Neural-network predictions for real and hypothetical materials (not simulated directly):

film of hafnium germanate (001) on indium phosphide (100), coincidence cell 2 by ML-r2SCAN+rVV10 (remark: this method failed a lab check) → ideal work of separation 0.8 J/m^2
U3Ca3Sr2Ba4Se18 (P21/m, monoclinic), calcium interstitial migration, ion charge: 2, path: the easiest by ML-r2SCAN on a learned potential's paths → Em 0.6 eV
R-3m Ti5Al2C3(0001) on F-43m ZnS(110) by ML-r2SCAN+rVV10 with HSE06 band edges (remark: this method failed a lab check) → Schottky barrier to the conduction band 0.7 eV
melt-quenched amorphous Si0.52Mg0.34Y0.14Ox by ML-r²SCAN (remark: a learned potential made the glass) → per-atom formation energy -3.1 eV/atom
zinc(0001) contact to tin monoxide monolayer by ML-r2SCAN+rVV10 with HSE06 band edges (remark: this method failed a lab check) → Schottky barrier to the conduction band 1.6 eV
TaCr3P7SiO24 (P1, triclinic) by ML-HSE06 → predicted band gap 2.5 eV
potassium sodium gadolinium hydride K2NaGdH6 (Fm-3m, cubic) by ML-r²SCAN → predicted band gap 3.0 eV
Mn3GaC/InGaP2(001) Schottky contact by ML-r2SCAN with HSE06 band edges (remark: this method failed a lab check) → Schottky barrier to the conduction band 0.7 eV
Ca4AsCl5 (C2/m, monoclinic), (31-1)-oriented surface, from the bulk band edges by ML-r2SCAN+rVV10 → ionization energy 4.3 eV
VCuGe2 (P4/nmm) by ML-r²SCAN → elastic shear modulus 80 GPa
melt-quenched amorphous ZrTiOx (Zr:Ti = 69:31) by ML-r2SCAN+rVV10 (remark: a learned potential made the glass) → ρ 5.1 g/cc
Pt3Sn(111) on Al2O3(11−20) (corundum structure) by ML-r2SCAN+rVV10 with HSE06 band edges → Schottky barrier to the conduction band 3.7 eV
manganese silicide MnSi2 (I4/mmm, tetragonal), (101)-oriented surface by ML-PBEsol → surface energy σ 1.9 J/m^2
iron(110) deposited on matlockite-type bismuth oxychloride (001) by ML-r2SCAN+rVV10 with HSE06 band edges → Schottky barrier to the conduction band -0.2 eV
zirconium vanadium zinc oxide Zr2V2ZnO10 (Amm2, orthorhombic) by ML-HSE06 → high-frequency relative permittivity 4.0
Cu alloyed with F (T = 900 K) by ML-r²SCAN → ΔG_seg at grain boundaries -0.9 eV